Approximate values: calculated results with some random noise added.

Estimated W_sep for a film of CuAu₃(111) (Pm3̄m) on Te₂O₅(101̄) (P2₁) (remark: this method failed a lab check: work of separation) (approximate r²SCAN+rVV10): 1.06 J/m2.
With exchange and correlation described by approximate HSE06+SOC, the electron Schottky barrier shift Δφ_Bn for a substitutional arsenic impurity at the amorphous-Co₀.₅₀Si₀.₅₀-on-Si contact (sample 1, atomic plane 2, Si site 2, first shell of 1 Co and 4 Si) is -0.2 eV.
At the approximate HSE06 hybrid DFT level, the interfacial segregation energy relative to bulk In₀.₅Ga₀.₅P for substitutional Bi on the P site at the In₀.₅Al₀.₅P/In₀.₅Ga₀.₅P(001) interface (impurity sheet density 1.55×10¹⁴ cm⁻²) is about 0.08 eV.
According to approximate HSE06 hybrid DFT, the binding energy (isolated defects minus complex) for neutral pair from neutral constituents for the (Be_Ga–Be_Ga) defect complex in GaSb equals 0.02 eV.
